Estimates, from a fitted model

# ML-estimated lattice parameter a [Å]; ML-estimated thermal conductivity [W/(m K)]; ML-estimated hardness H [HV]
CeMnOV [#129]: 4.345 4.9 596
AlCo2Si [#225]: 5.599 38 995
NdCd2Pt4 intermetallic [#139]: 6.229 23 459
Sb0.03Cr2.97Te2Se [#164]: 4.413 3.9 279
calcium lithium cadmium germanide CaLi2Cd2Ge2 [#166]: 4.544 4.8 264
lanthanum palladium silicide LaPd3Si2 [#191]: 5.859 12 653
Sc6CdPt2 intermetallic [#189]: 8.64 6.1 461
Cs3LuTi2O7 [P63/mmc]: 6.34 1.1 478